ML-DFT-r2SCAN gives ZnLa2Ba4 (space group I4/mmm) a Drude plasma frequency of 1.8 eV.

ML-DFT-r2SCAN predicts that Hf3Mo on an amorphous ZrO2 substrate (remark: a learned potential made the glass) has a rigid work of separation of 4.2 J/m^2.

ML-DFT-r2SCAN gives AuPt3As4 (space group P-3m1) a heat of formation of -0.3 eV per atom.

ML-r2SCAN+rVV10 with HSE06 band edges gives a film of Cu(110) on AgAlTe2(110) (remark: this method failed a lab check) an electron injection barrier of 1.0 eV.

ML-DFT-HSE06 predicts that Ge11H4Au3S2 (space group P21) has an estimated E_g of 0.6 eV.

ML-DFT-HSE06 gives CaCo2As2P2O14 (space group P21) an estimated E_g of 2.7 eV.

ML-DFT-r2SCAN gives LaSnSNbO6 (11-20) (space group P63/mmc) a surface energy γ of 0.4 J/m^2.

ML-DFT-r2SCAN gives Si0.67Y0.2Mg0.13O1.42N0.23 glass (remark: a learned potential made the glass) a formation energy per atom of -2.8 eV per atom.

ML-r2SCAN+rVV10 gives Ra2P2S6 (0001) (space group R-3m) an ionization potential (IP) of 5.7 eV.

ML-r2SCAN with HSE06 band edges gives Bi_F in PtBiF7 (space group P21/c) (at the allowed chemical potentials that minimize its formation energy) (remark: further charges may be stable) an energy of defect formation with the Fermi level at the gap centre of 3.7 eV.

ML-r2SCAN+rVV10 predicts that amorphous Si75Te25 oxide (remark: a learned potential made the glass) has a formation energy per atom of -2.5 eV per atom.

ML-r2SCAN with HSE06 band edges predicts that Si_As in Ga2CuAsSe2 (space group I-4m2) (remark: further charges may be stable) has a trap level E_t − E_v (0/-1) of 0.0 eV.